Estimates for ideal, clean interfaces

Crystal  Method  Remark  Work of separation [J/m²]
NbB₂ (0001) with a Zr₅Al₃C (101̄0) overlayer  ML-predicted r2SCAN+rVV10  -  4.27
Pm-3m ScRh3(111) on Pm-3m HoMg(110)  ML-predicted r2SCAN+rVV10  -  3.37
t-HfO₂ (001) with a RbAlF₄ (001) overlayer  ML-predicted r2SCAN+rVV10  -  0.14
CaO₂ (001) with a BaSnO₃ (110) overlayer  ML-predicted r2SCAN+rVV10  -  0.79
HfSiS (001) with an YbPd (111) overlayer  ML-predicted r2SCAN+rVV10  -  1.55
MgAl₂Se₄ (0001) with a CoB (001) overlayer  ML-predicted r2SCAN+rVV10  this method failed a lab check: work of separation  0.53
Nb₅B₆ (010) with a NbAs (103) overlayer  ML-predicted r2SCAN+rVV10  -  3.96
CaSc₂O₄ (001) with a RuTe₂ (110) overlayer  ML-predicted r2SCAN+rVV10  -  0.75
Fm-3m LiF(100) on Imma Zn2SnO4(001) [spinel (100)]  ML-predicted r2SCAN+rVV10  -  0.71
P63/mmc Mg(0001) on Fm-3m BaSe(100)  ML-predicted r2SCAN+rVV10  this method failed a lab check: work of separation  0.42
NdGa₂ (101̄2) with a ZrW₂ (100) overlayer  ML-predicted r2SCAN+rVV10  -  3.62
Ce (111)/Mg-terminated KMgF₃ (001) interface  ML-predicted r2SCAN+rVV10  this method failed a lab check: a work of adhesion's change between two substrates  0.74
Ti₂InN (0001) with a Zn (0001) overlayer  ML-predicted r2SCAN+rVV10  -  3.37
NiS (022̄1) with a TiAl (101) overlayer  ML-predicted r2SCAN+rVV10  -  3.18
TlErS₂ (0001) with an AgInS₂ (101) overlayer  ML-predicted r2SCAN+rVV10  -  0.26
Cu₂MgSiSe₄ (010) with a Mg (101̄0) overlayer  ML-predicted r2SCAN+rVV10  this method failed a lab check: work of separation  0.72